C5H6F6O2 (space group P1) by ML-r2SCAN => electronic permittivity by r2SCAN 2.1
Li2Al2SeS3 (space group C2) by ML-r2SCAN and r2SCAN+rVV10 => electronic permittivity 4.2
CuHg2AlS4 (space group I-42m) by ML-r2SCAN => electronic permittivity by r2SCAN 8
SrTiTeO6 (space group P-31c) by ML-r2SCAN => electronic permittivity 3.7
Cs3Hg2Cl2F5 (space group I4/mmm) by ML-r2SCAN and r2SCAN+rVV10 => electronic permittivity 2.9
C12H12CuN4O4 (space group C2/c) by ML-HSE06 => electronic permittivity 2.8
TmLaSc2O6 (space group Pmc21) by ML-r2SCAN => electronic permittivity by r2SCAN 4.5
K3Tl3CaI8 (space group R-3m) by ML-r2SCAN and r2SCAN+rVV10 => electronic permittivity 3.6
Cs2K3RbAg3Te3Br3 (space group P1) by ML-r2SCAN => electronic permittivity by r2SCAN 4.2
Cs6W2O9 (space group I4/m) by ML-r2SCAN => electronic permittivity 2.8
Y2PdO4 (space group P4/ncc) by ML-r2SCAN => electronic permittivity by r2SCAN 5.3
HgGaSeBr (space group P3m1) by ML-HSE06 => electronic permittivity 5.7
MgPtIrO6 (space group P-31c) by ML-r2SCAN and PBEsol+U => electronic permittivity 18
Fr4TeCl2 (space group Cmmm) by ML-r2SCAN => electronic permittivity by r2SCAN 3.1
Ba3Sr3As8O26 (space group I4mm) by ML-r2SCAN => electronic permittivity 3.3
Mg2NiTiO6 (space group C2/m) by ML-r2SCAN => electronic permittivity by r2SCAN 7.1
PbIn2O5 (space group Pnma) by ML-HSE06 => electronic permittivity 5.1
KAlAs2Se5 (space group P1) by ML-r2SCAN => electronic permittivity by r2SCAN 6.2
Au3VTe4 (space group P-43m) by ML-HSE06 => electronic permittivity 10
MgNiFe4O8 (space group R3m) by ML-r2SCAN+U and HSE06 => electronic permittivity 4.8
Li3InO3 (space group R-3c) by ML-HSE06 => electronic permittivity 3.3
yavapaiite (KFe(SO4)2) by ML-HSE06 => electronic permittivity 2.7
Ga5As3Te2Se (space group P21) by ML-HSE06 => electronic permittivity 9
SrHI (space group P4/nmm) by ML-HSE06 => electronic permittivity 4.0
BaLa2Nb2Zn3O12 (space group C2/m) by ML-HSE06 => electronic permittivity 4.6
Ge3As2S6 (space group Cm) by ML-r2SCAN => electronic permittivity by r2SCAN 9
Hf3N4 (space group Fd-3m) by ML-r2SCAN and r2SCAN+rVV10 => electronic permittivity 7.9
Na2Se10S5 (space group Cmc21) by ML-r2SCAN => electronic permittivity by r2SCAN 5.5
Sr4Te2SeS (space group P2/m) by ML-HSE06 => electronic permittivity 4.9
TbVMoO6 (space group P42nm) by ML-HSE06 => electronic permittivity 5.6
LiZn2AlS4 (space group Pc) by ML-r2SCAN => electronic permittivity by r2SCAN 4.7
Sr3ScN3 (space group P4122) by ML-r2SCAN => electronic permittivity by r2SCAN 6.0